# Neural-network predictions for real and hypothetical materials

With ML-r2SCAN, we obtain for the (100) surface plane of orthorhombic Pd₄SnSb₃ (space group Imm2, #44) an electron work function of 4.68 eV.

Calculations on the (010) surface of Au3B (space group Pnma) with ML-r2SCAN yield an electron work function of 4.90 eV.

Calculations on the (121) surface plane of orthorhombic Ho₂AlSn₂ (space group Immm, #71) with ML-r2SCAN yield an electron work function of 3.90 eV.

Calculations on the (001) surface plane of orthorhombic Hf₁₀Zr₃Ti₅N₁₈ (space group Pmmn, #59) with ML-r2SCAN yield an electron work function of 2.42 eV.

With ML-r2SCAN, we obtain for the (011) surface plane of orthorhombic Ti₃Fe (space group Pmma, #51) an electron work function of 3.58 eV.

With ML-r2SCAN, we obtain for the (112) surface plane of tetragonal CaWAl₂ (space group I4/mmm, #139) an electron work function of 3.53 eV.

With ML-PBEsol, we obtain for the (010) surface plane of monoclinic Al₅SiAs₄ (space group Cm, #8) an electron work function of 4.76 eV.

Calculations on the (100) surface plane of cubic vanadium(IV) carbide (VC) (space group Fm3̄m, #225) with ML-r2SCAN yield an electron work function of 4.26 eV.

Calculations on the (112̄2) surface plane of hexagonal NiPtGa (space group P6₃/mmc, #194) with ML-r2SCAN yield an electron work function of 4.82 eV.

Calculations on the (100) surface plane of orthorhombic TiTaSi (space group Fddd, #70) with ML-r2SCAN yield an electron work function of 4.27 eV.

With ML-r2SCAN, we obtain for the (100) surface plane of orthorhombic O₆Ag₅In (space group Immm, #71) an electron work function of 5.61 eV.

Calculations on the (101̄3) surface plane of hexagonal ScIrC₂ (space group P6₃/mmc, #194) with ML-r2SCAN yield an electron work function of 3.90 eV.